Surrogate-model predictions for possibly hypothetical materials (not calculations).

[ML-r2SCAN+rVV10] Sr3PbSe4 [Pmmm]: effective mass of electrons along the crystallographic c axis = 2.01 mₑ
[ML-r2SCAN+rVV10] BaH2Cl4 [Fddd]: effective mass of electrons along the crystallographic c axis = 0.76 mₑ
[ML-r²SCAN] Ca3NiAl4O10 [Pca21]: effective mass of electrons along the crystallographic c axis = 1.42 mₑ
[ML-r²SCAN] PtTa2O7 [P21/c]: effective mass of electrons along the crystallographic c axis = 0.75 mₑ
[ML-r²SCAN] BaHgO2 [I4/mcm]: effective mass of electrons along the crystallographic c axis = 0.54 mₑ
[ML-r²SCAN] Na2AgSbS4 [Fmm2]: effective mass of electrons along the crystallographic c axis = 0.46 mₑ
[ML-r2SCAN+U] CaMg3Ni12O16 [Fddd]: effective mass of electrons along the crystallographic c axis = 1.98 mₑ
[ML-r²SCAN] Cs4BaV6O18 [R3c]: effective mass of electrons along the crystallographic c axis = 13.0 mₑ
[ML-r2SCAN+rVV10] Nb3TeBr4F3 [Fdd2]: effective mass of electrons along the crystallographic c axis = 2.70 mₑ
[ML-r²SCAN] Y3HoSb4Se12 [R-3m]: effective mass of electrons along the crystallographic c axis = 0.93 mₑ
[ML-r2SCAN+rVV10] K4BaSrZn2Bi2Sb2 [Pmc21]: effective mass of electrons along the crystallographic c axis = 0.191 mₑ
[ML-r²SCAN] Sc3Ga3Co2O12 [P21]: effective mass of electrons along the crystallographic c axis = 4.5 mₑ